Estimates, from a fitted model

# ML-estimated high-frequency dielectric constant; ML-estimated θ_D [K]; ML-estimated highest zone-center phonon frequency [cm-1]
SnCl4 = 2.90 135 402
Al0.98In0.02As0.559Sb0.441 = 9.1 334 373
CsNbHfO5 = 3.88 353 930
Pt0.873Se0.097S2 = 14.4 258 374
HfLi3Cs3Cl7N = 2.89 188 506
WHg2S6 = 7.0 153 476
Mg0.95Zn0.05As2 (I4122) = 8.9 266 317
K2BeS0.38O1.62 = 2.63 354 983
SiTa4S8 = 12.4 306 533
triclinic FeV2HO7 (#2) = 4.46 426 1600
potassium thiogallate (KGaS2) = 4.07 249 394
Bi2Si2O7 = 4.02 362 1047
VMn7O12 = 5.7 502 726
Al0.64In0.13B0.0046Ga0.2254N = 4.56 709 808
GdTlS2 = 7.1 204 253
Al0.64C0.0975In0.0325Ga0.23N (P63mc) = 4.29 726 1062
Rb0.97Cs0.03Cl = 2.19 166 125
Pd0.92Pt0.08Cl3.1 = 5.6 183 365
As2Te2.92Se0.08 = 43.0 182 200
La0.64Al0.013In0.117Ga0.23N = 7.1 372 672
GaP0.983Bi0.017 = 9.3 430 375
ErNbO4 = 4.57 432 816
Na2V4GeBi6S18 = 9.8 236 398
Ge2Sb2Te4S = 32.2 189 231